In$_{0.625}$Al$_{0.25}$Ga$_{0.125}$As/InAs$_{0.375}$P$_{0.625}$ (substrate: InAs(001)) by ML-HSE06+SOC (remark: this method failed a lab check) => conduction band offset (second layer relative to the first layer) -0.02 eV
GaAs/In0.1875Al0.8125As on InP(001) by ML-HSE06+SOC (remark: this method failed a lab check) => conduction band offset (second layer relative to the first layer) 0.53 eV
GaN/In$_{0.0625}$Al$_{0.8125}$Ga$_{0.125}$N (substrate: Mg$_{0.25}$Zn$_{0.75}$O(0001)) by ML-HSE06+SOC (remark: this method failed a lab check) => conduction band offset (second layer relative to the first layer) 0.78 eV
In$_{0.125}$Ga$_{0.875}$As$_{0.8125}$Sb$_{0.1875}$/In$_{0.25}$Al$_{0.5}$Ga$_{0.25}$As$_{0.0625}$P$_{0.9375}$ (substrate: GaAs(001)) by ML-HSE06+SOC (remark: this method failed a lab check) => conduction band offset (second layer relative to the first layer) 0.16 eV
In$_{0.0625}$Al$_{0.6875}$Ga$_{0.25}$Sb/In$_{0.25}$Al$_{0.75}$As (substrate: InAs$_{0.625}$P$_{0.375}$(001)) by ML-HSE06+SOC (remark: this method failed a lab check) => conduction band offset (second layer relative to the first layer) -0.34 eV
ZnSe/Al$_{0.4375}$In$_{0.5625}$P (substrate: GaAs(001)) by ML-HSE06+SOC (remark: this method failed a lab check) => conduction band offset (second layer relative to the first layer) 0.15 eV
AlAs$_{0.875}$Sb$_{0.125}$/In$_{0.3125}$Al$_{0.5625}$Ga$_{0.125}$P (substrate: Al$_{0.25}$Ga$_{0.75}$P(001)) by ML-HSE06+SOC (remark: this method failed a lab check) => conduction band offset (second layer relative to the first layer) 0.18 eV
In$_{0.1875}$Al$_{0.0625}$Ga$_{0.75}$As/GaAs$_{0.4375}$P$_{0.5625}$ (substrate: GaAs(001)) by ML-HSE06+SOC (remark: this method failed a lab check) => conduction band offset (second layer relative to the first layer) 0.39 eV
Si0.8125Ge0.1875/Si0.46875Ge0.53125 on Si0.3125Ge0.6875(001) by ML-HSE06+SOC (remark: this method failed a lab check) => conduction band offset (second layer relative to the first layer) 0.33 eV
GaSb/In$_{0.25}$Ga$_{0.75}$Sb (substrate: InP(001)) by ML-HSE06+SOC (remark: this method failed a lab check) => conduction band offset (second layer relative to the first layer) -0.18 eV
Al$_{0.25}$Ga$_{0.75}$As$_{0.875}$P$_{0.125}$/Ge (substrate: Ge(110)) by ML-HSE06+SOC (remark: this method failed a lab check) => conduction band offset (second layer relative to the first layer) -0.22 eV
InP/Al$_{0.375}$Ga$_{0.625}$As$_{0.375}$Sb$_{0.625}$ (substrate: InP(110)) by ML-HSE06+SOC (remark: this method failed a lab check) => conduction band offset (second layer relative to the first layer) 0.57 eV